crystal, symmetry, case, functional, remark, result
Na5OsBa6, "C2/m, no. 12", -, ML-r2SCAN, without LO-TO splitting, highest zone-center phonon 157 cm⁻¹
Ca2CuIn2P3, P63/mmc, "(0001) surface, from the bulk band edges", ML-HSE06, -, ionization energy 4.08 eV
Dy2OSe2, P21/c, "N on O's site, in the growth that favours it most", ML-r2SCAN with HSE06 band edges, further charges may be stable, formation energy with Fermi level in mid gap 0.36 eV
ZnGa3ON3, "P1, no. 1", interstitial H, ML-r2SCAN with HSE06 band edges, further charges may be stable, transition level above valence band (+1/0) 2.60 eV
molybdenum (100)/Ti6O (10-11), -, -, ML-r2SCAN+rVV10, this method failed a lab check, work of separation 5.24 J/m²
barium fluoride (110)/orthorhombic bismuth vanadate (010) stack, -, -, ML-r2SCAN+rVV10 with HSE06 band edges, -, valence offset (film less substrate) -1.79 eV
glassy Ti/Mg-doped SiO2 (17 cation % Ti and 7 cation % Mg), -, -, ML-r2SCAN, a learned potential made the glass, estimated gap with tail states 3.24 eV
CuAu2Te4, C2/m, -, ML-r2SCAN, -, estimated band gap 0.00 eV
Re(0001) on Ta2O5(100) (B-type pentoxide structure), -, -, ML-r2SCAN+rVV10 with HSE06 band edges, -, electron barrier 1.13 eV
ErScS3, "Pnma, no. 62", -, ML-r2SCAN, without LO-TO splitting, highest zone-center phonon 366 cm⁻¹
TlClO3, R3m, (10-14) surface, ML-r2SCAN, -, ionization energy 6.54 eV
strontium in contact with cadmium sulfide (000-1), -, -, ML-r2SCAN, -, interface energy -4.77 J/m²
glassy B-Ba-O (cation ratio B:Ba = 61:39), -, -, ML-r2SCAN+rVV10, a learned potential made the glass, density 4.02 g/cm³
Tm(SeO3)Br, Pnma, "(010) surface, from the bulk band edges", ML-HSE06, 4f levels left out, ionization energy 8.11 eV
In0.375Al0.625As0.5Sb0.5/indium arsenide heterojunction on InAs(001), -, -, ML-HSE06 with spin–orbit coupling, this method failed a lab check, hole barrier from the first layer into the second 0.11 eV
Co3Ga, "P3m1, no. 156", -, ML-r2SCAN, -, formation energy -0.05 eV per atom
tungsten carbide-type tantalum nitride (10−10) covered by platinum (001), -, -, ML-r2SCAN+rVV10, this method failed a lab check, work of separation 2.78 J/m²
PdN2, "P4/nmm, no. 129", -, ML-r2SCAN, -, plasma frequency 3.08 eV
diplatinum silicide (101)/YNiSb (110), -, -, ML-r2SCAN+rVV10, this method failed a lab check, work of separation 2.42 J/m²
NbSn2 in contact with zinc telluride (001), -, -, ML-r2SCAN, -, interface energy 0.85 J/m²
ordered BaZr0.75Ti0.25O3, "Im-3m, no. 229", -, ML-r2SCAN+rVV10, -, hole mass 2.23 m_e
BiGaO3, Pcca, -, ML-HSE06, -, electronic permittivity 4.52
sodium fluoride (100)/boron arsenide (110) stack, -, -, ML-r2SCAN+rVV10 with HSE06 band edges, -, valence offset (film less substrate) -2.98 eV
La3Mg3AuGe2, "P-62m, no. 189", -, ML-r2SCAN, -, plasma frequency 1.52 eV
ordered Na0.5Li0.5PtRhO4, "Pmn2_1, no. 31", -, ML-r2SCAN, -, electronic permittivity 7.98
LaZnPSe, "R-3m, no. 166", at T = 300 K, ML-r2SCAN, -, isotopically pure lattice thermal conductivity 3.6 W/(m K)
IrY on a-ZrO2, -, -, ML-r2SCAN, a learned potential made the glass, unrelaxed work of separation 3.56 J/m²
fcc Pt, -, dilute Pd impurity, ML-r2SCAN, -, heat of solution from its element -0.21 eV
ordered Hf0.4Zr0.6Si1.8Ge0.2, "I-4m2, no. 119", -, ML-r2SCAN, -, formation energy -0.61 eV per atom
B16H14S2, P-1, -, ML-r2SCAN+rVV10, -, estimated band gap 4.01 eV
In0.375Al0.4375Ga0.1875As/AlAsSb (Sb fraction 0.625) heterojunction on GaAs(001), -, -, ML-HSE06 with spin–orbit coupling, this method failed a lab check, electron barrier from the first layer into the second -0.06 eV
In0.4375Al0.1875Ga0.375As0.625P0.375/In0.125Al0.375Ga0.5As0.8125P0.1875 heterojunction on AlAs0.25P0.75(001), -, -, ML-HSE06 with spin–orbit coupling, this method failed a lab check, hole barrier from the first layer into the second 0.08 eV